Rough figures, taken from calculations and perturbed at random

approximate HSE06 run on hafnon (HfSiO4), B on the Si site next to P on the Si site finished: thermodynamic 0/-2 level above the valence band = 5.97 eV
approximate HSE06 run on wurtzite GaN [P63mc], Sc_Ga-Ga_i pair (remark: Sc_Ga–Ga_i(+3) has rearranged away from the named sites; Sc_Ga–Ga_i(+1) has rearranged away from the named sites) finished: +3/+1 thermodynamic level (from VBM) = 2.9 eV
approximate HSE06 run on β-Ga2O3, Zn_Ga substitution beside S replacing an O atom finished: transition level above valence band (+1/-1) = 1.89 eV
approximate HSE06 run on hexagonal BN, Mg_B-Mg_B pair (remark: Mg_B–Mg_B(+2) can rearrange into a lower defect; the host may rearrange around Mg_B–Mg_B(+2); the host may rearrange around Mg_B–Mg_B(+1); Mg_B–Mg_B can rearrange into a lower defect) finished: transition level for +2/+1 relative to the VBM = 0.1 eV